Estimated by a model fitted to DFT

* wurtzite ZnO (space group P63mc), Cu atom occupying a Zn lattice site adjacent to a C interstitial: ML-estimated HSE (remark: shallow levels aren't counted) (+/0) thermodynamic transition level above the valence band edge 1.72 eV
* monoclinic ZrO2 (space group P21/c), Ba atom occupying a Zr lattice site adjacent to a Ca atom occupying a Zr lattice site: ML-HSE (remark: shallow levels aren't counted) (0/2-) thermodynamic transition level above the valence band edge 1.53 eV